Surrogate-model predictions

| crystal | functional | ideal work of separation [J/m2] |
|---|---|---|
| W(110) [Im-3m] on Pt5Se4(001) [P21/c] | surrogate r2SCAN+rVV10 | 2.76 |